Estimates for ideal, clean interfaces

Formula & Theory & Remark & Ideal work of separation (W$_{sep}$) [J/m²] \\
\hline
tetragonal RuO$_{2}$(100)/trigonal BaMg$_{2}$As$_{2}$(0001) stack & ML-estimated r²SCAN+rVV10 & this method failed a lab check: work of separation & 1.3 \\
tetragonal TaRu(101)/tetragonal Ti$_{5}$Te$_{4}$(110) stack & ML-estimated r²SCAN+rVV10 & - & 2 \\
Fm-3m Ni(100) on C2/c Cu6Sn5(001) & ML-estimated r²SCAN+rVV10 & - & 3.2 \\
orthorhombic AuSn$_{4}$(001)/trigonal Pr$_{2}$O$_{3}$(0001) stack & ML-estimated r²SCAN+rVV10 & this method failed a lab check: work of separation & 0.8 \\
cubic YRh$_{2}$(110)/monoclinic Pd$_{7}$Se$_{2}$(001) stack & ML-estimated r²SCAN+rVV10 & - & 3.4 \\
P41212 SiO2(101) on I4/mmm Ba3In2O6(001) & ML-estimated r²SCAN+rVV10 & - & 2 \\
hexagonal TaS$_{2}$(0001)/tetragonal Ba$_{2}$CaWO$_{6}$(101) stack & ML-estimated r²SCAN+rVV10 & this method failed a lab check: work of separation & 0.7 \\
cubic V$_{3}$Ge(100)/cubic ScS(100) stack & ML-estimated r²SCAN+rVV10 & - & 1.8 \\